* Na2SnO2 (sodium stannite) [P2_12_12_1]: ML-r2SCAN effective mass of a hole (m*h) 1.69 mₑ
* K2ZnPoO4 [P2/c]: an ML model of a calculation of effective masses (r²SCAN on HSE06's structure, without spin-orbit coupling) average effective mass of holes 2.32 mₑ
* Rb2TiSeS2 [Cmcm]: ML-r²SCAN+rVV10 effective mass of a hole (m*h) 0.79 mₑ
* rubidium cesium lead bromide Rb3Cs3PbBr8 [R-3m]: ML-r²SCAN+rVV10 effective mass of a hole (m*h) 8.9 mₑ
* NpCl2Br2 [P2_1]: ML-r²SCAN+rVV10 effective mass of a hole (m*h) 12.9 mₑ
* TlMnTeF6 [P3]: ML-r2SCAN effective mass of a hole (m*h) 6.6 mₑ
* KBaB3O6 [P6_322]: ML-r2SCAN effective mass of a hole (m*h) 3.16 mₑ
* Ni(SCN)2 [C2/m]: ML-r²SCAN+rVV10 effective mass of a hole (m*h) 1.60 mₑ